Compound	Space group	Method	E_form [eV per atom]
triclinic Hg8TcAs7P8	P1	ML-r2SCAN+rVV10	0.1